ML-r2SCAN meta-GGA gives Ca10Al2In3B5Ir5 (space group #65) a mean sound speed of 2.9 km/s.
ML-r²SCAN+rVV10 predicts that Ca3TbTe4 (space group Cmmm) has an elastic constant (C66) of 22 GPa.
ML-r2SCAN meta-GGA gives GaIrHf2 (space group #216) a Young's modulus of 99 GPa.
ML-r2SCAN meta-GGA predicts that ZnBeSe2 (space group #33) has a r2SCAN gap without the coupling of 3.2 eV.
ML-r²SCAN+U predicts that NiMnP2O7 (space group P1) has a distance to the next valence band of its spin of 0.09 eV.
ML-r2SCAN meta-GGA gives Al8Co2V (space group #71) a rms Fermi velocity of 4.1 ×10⁵ m/s.
ML-r²SCAN with HSE06's shift gives HfO2-K2O glass (molar ratio 96.9:3.1) (remark: a learned potential made the glass; this method failed a lab check) a refractive index at 633 nm of 2.06.
ML-r2SCAN meta-GGA gives InGa2Zr (space group #119) an interband ε2 (3 eV) of 26.